Hg2In4Pb3 (P4/m) by ML-r²SCAN => ρ(300 K) 44 uOhm cm
Zr8O2N3 (C2/m, no. 12) by ML-GGA-PBEsol => ρ(300 K) 92 uOhm cm
Dy2CdSi2 (P4/mbm, no. 127) by ML-r²SCAN => ρ(300 K) 35 uOhm cm
Fe3Pd (Fm-3m, no. 225) by ML-GGA-PBEsol => ρ(300 K) 4.3 uOhm cm
Pd5In (C2/m, no. 12) by ML-r²SCAN => ρ(300 K) 8 uOhm cm
Ba2Pd6B (Fm-3m, no. 225) by ML-r²SCAN => ρ(300 K) 16 uOhm cm
Fe6PdRh (C2/m, no. 12) by ML-r²SCAN => ρ(300 K) 8 uOhm cm
Y4PtAuSe2 (P2/m) by ML-r²SCAN => ρ(300 K) 52 uOhm cm